La4AlTe3(310) surface (Pm-3m, #221) / ML-DFT (PBEsol) / surface energy: 0.69 J m⁻²
Mg2RuGa3 (Cmcm) / ML-DFT (r2SCAN) / bulk modulus B: 95 GPa
YTa4C4 (I4/m) / ML-DFT (r2SCAN) / bulk modulus B: 235 GPa
Au (111) [Fm-3m]/Bi2O2Te (112) [I4/mmm] interface / ML-r2SCAN+rVV10 (remark: this method failed a lab check) / work of separation: 0.99 J m⁻²
Sn10H19NO (P21) / ML-r2SCAN+rVV10 / hole eff. mass: 1.61 mₑ
Li2InGaS4 (I-4, #82) / ML-DFT (r2SCAN) / conduction-band effective mass: 0.36 mₑ
In (110) [I4/mmm]/SrZrN2 (10-14) [R-3m] Schottky contact / ML-r2SCAN+rVV10 with HSE06 band edges (remark: this method failed a lab check) / n-type barrier height: -0.12 eV
largely disordered Y3Pt–amorphous SiO2 interface / ML-DFT (r2SCAN) (remark: a learned potential made the glass) / work of separation with slabs frozen at the interface geometry: 3.60 J m⁻²
TlSc–amorphous SiO2 interface / ML-DFT (r2SCAN) (remark: a learned potential made the glass; this method failed a lab check) / effective work function (EWF): 3.66 eV
TaB2 on a Ga2AsSb (001) substrate / ML-DFT (r2SCAN) / interface energy: 1.34 J m⁻²
Ru3Fe6Ge4 (Immm, #71) / ML-DFT (r2SCAN) / estimated electronic band gap: 0.00 eV
Ta2CuSe4 homobilayer / ML-r2SCAN+rVV10 (remark: this method failed a lab check) / work of separation: 0.390 J m⁻²
Ca3YRh8 (R3m, #160) / ML-DFT (r2SCAN) / ω_p: 4.37 eV
bromide of Millon's base (Pmma, #51) / ML-HSE06+D3 / ΔE_f: 0.04 eV atom⁻¹
a-As76Ge24 / ML-r2SCAN+D3 (remark: a learned potential made the glass) / estimated electronic band gap ignoring tail states: 1.35 eV
SiC2N4 (100) [Pn-3m] grown on CdZnTe2 (100) [P-4m2] [zincblende (110)] / ML-r2SCAN+rVV10 with HSE06 band edges / valence-band offset (SiC2N4 minus CdZnTe2): -1.84 eV